{"formula": "Ag3CrF6", "sg": "P21/c", "case": "(001) surface, from the bulk band edges", "xc": "ML-r2SCAN", "valence band maximum below the vacuum level [eV]": 6.12}
{"formula": "(0 1 0) ScTh₃P₂O₃N surface", "sg": "Imm2, no. 44", "case": "from the bulk band edges", "xc": "ML-HSE06", "valence band maximum below the vacuum level [eV]": 4.42}
{"formula": "(1 0 1) ZnAl₂SnN₄ surface", "sg": "I4̄2m, no. 121", "case": "from the bulk band edges", "xc": "ML-r2SCAN", "valence band maximum below the vacuum level [eV]": 5.89}
{"formula": "(1 0 0) La₃NSe₃ surface", "sg": "Pnma, no. 62", "case": "from the bulk band edges", "xc": "ML-r2SCAN", "valence band maximum below the vacuum level [eV]": 4.93}
{"formula": "(0 0 1) Cs₂ZnCl₄ surface", "sg": "Pnma, no. 62", "case": "from the bulk band edges", "xc": "ML-HSE06", "valence band maximum below the vacuum level [eV]": 7.17}
{"formula": "(1 3 0) Ta₃Cu₂IrO₁₀ surface", "sg": "P4₂/m, no. 84", "case": "from the bulk band edges", "xc": "ML-r2SCAN+U", "valence band maximum below the vacuum level [eV]": 5.50}
{"formula": "(1 1 1) CuIn₂Al₂F₁₅ surface", "sg": "P2₁/c, no. 14", "case": "from the bulk band edges", "xc": "ML-HSE06", "valence band maximum below the vacuum level [eV]": 11.33}
{"formula": "(1 0 1̄) C₂₁H₁₅BrN₂S surface", "sg": "P1̄, no. 2", "case": "from the bulk band edges", "xc": "ML-r2SCAN", "valence band maximum below the vacuum level [eV]": 5.20}
{"formula": "(21̄1̄2) AlGeTe₃ surface", "sg": "P3̄1m, no. 162", "case": "from the bulk band edges", "xc": "ML-HSE06", "valence band maximum below the vacuum level [eV]": 5.67}
{"formula": "(1 0 0) SnCl₄·5H₂O surface", "sg": "C2/c, no. 15", "case": "from the bulk band edges", "xc": "ML-HSE06", "valence band maximum below the vacuum level [eV]": 8.00}
{"formula": "(1 1̄ 0) Ca₂PdV₂O₈ surface", "sg": "P1̄, no. 2", "case": "from the bulk band edges", "xc": "ML-HSE06", "valence band maximum below the vacuum level [eV]": 7.21}
{"formula": "Cs6TlGaSb4", "sg": "P-1", "case": "(1-10) surface, from the bulk band edges", "xc": "ML-r2SCAN", "valence band maximum below the vacuum level [eV]": 2.43}
{"formula": "(0 0 1) Gd(SeO₃)Cl surface", "sg": "Pnma, no. 62", "case": "from the bulk band edges", "xc": "ML-HSE06", "valence band maximum below the vacuum level [eV]": 8.48}
{"formula": "LaO(O₃)", "sg": "Pcca, no. 54", "case": "(1 0 1) facet, from the bulk band edges", "xc": "ML-HSE06", "valence band maximum below the vacuum level [eV]": 6.46}
{"formula": "(0 0 1) HfGaO₄ surface", "sg": "C2/m, no. 12", "case": "from the bulk band edges", "xc": "ML-HSE06", "valence band maximum below the vacuum level [eV]": 7.79}
{"formula": "(011̄2) Bi₃AsO₆ surface", "sg": "R3̄, no. 148", "case": "from the bulk band edges", "xc": "ML-HSE06", "valence band maximum below the vacuum level [eV]": 5.32}
{"formula": "(1 1 0) Sr₂Ta₂O₇ surface", "sg": "Cmc2₁, no. 36", "case": "from the bulk band edges", "xc": "ML-HSE06", "valence band maximum below the vacuum level [eV]": 6.73}
{"formula": "(1 0 0) ReS₂F₃ surface", "sg": "P2₁/c, no. 14", "case": "from the bulk band edges", "xc": "ML-r2SCAN+rVV10", "valence band maximum below the vacuum level [eV]": 7.11}
{"formula": "(0 0 1) InAlP₂ surface", "sg": "P4̄m2, no. 115", "case": "from the bulk band edges", "xc": "ML-r2SCAN", "valence band maximum below the vacuum level [eV]": 4.92}
{"formula": "(1 0 0) β-Bi₂O₃ surface", "case": "from the bulk band edges", "xc": "ML-r2SCAN", "valence band maximum below the vacuum level [eV]": 5.50}
{"formula": "(3 1 1̄) Tl₂CeCu₂Se₄ surface", "sg": "C2/m, no. 12", "case": "from the bulk band edges", "xc": "ML-r2SCAN", "valence band maximum below the vacuum level [eV]": 4.76}
{"formula": "CaFeScO4", "sg": "Cmcm", "case": "(010) surface, from the bulk band edges", "xc": "ML-r2SCAN+U", "valence band maximum below the vacuum level [eV]": 7.43}
{"formula": "(1 1 1) Ba₂CaSnSe₄ surface", "sg": "P2/m, no. 10", "case": "from the bulk band edges", "xc": "ML-r2SCAN+rVV10", "valence band maximum below the vacuum level [eV]": 3.95}
{"formula": "(1 0 0) BaAg₂S₂ surface", "sg": "I4₁/amd, no. 141", "case": "from the bulk band edges", "xc": "ML-HSE06", "valence band maximum below the vacuum level [eV]": 5.37}
{"formula": "(0 0 1) RbSnTaS₄ surface", "sg": "Pnma, no. 62", "case": "from the bulk band edges", "xc": "ML-r2SCAN+rVV10", "valence band maximum below the vacuum level [eV]": 5.04}
{"formula": "(1 1 2) CaSO₄ surface", "sg": "I4₁/a, no. 88", "case": "from the bulk band edges", "xc": "ML-r2SCAN", "valence band maximum below the vacuum level [eV]": 8.06}
{"formula": "(101̄4) TlGe₂PTe₄ surface", "sg": "R3m, no. 160", "case": "from the bulk band edges", "xc": "ML-HSE06", "valence band maximum below the vacuum level [eV]": 4.82}
{"formula": "(1 0 0) Rb₄Mg₂PbSn surface", "sg": "P1, no. 1", "case": "from the bulk band edges", "xc": "ML-HSE06", "valence band maximum below the vacuum level [eV]": 2.11}
{"formula": "K5GeP3", "sg": "P63/mmc", "case": "(10-10) surface, from the bulk band edges", "xc": "ML-r2SCAN+rVV10", "valence band maximum below the vacuum level [eV]": 2.17}
{"formula": "(0 1 0) Rb₄CaLaBiTe₃ surface", "sg": "P2₁, no. 4", "case": "from the bulk band edges", "xc": "ML-HSE06", "valence band maximum below the vacuum level [eV]": 3.12}
{"formula": "(0 1 0) BaB₂S₄ surface", "sg": "Cc, no. 9", "case": "from the bulk band edges", "xc": "ML-HSE06", "valence band maximum below the vacuum level [eV]": 6.38}
{"formula": "(0 1 0) BaZnSbF₇ surface", "sg": "P2₁/c, no. 14", "case": "from the bulk band edges", "xc": "ML-HSE06", "valence band maximum below the vacuum level [eV]": 7.81}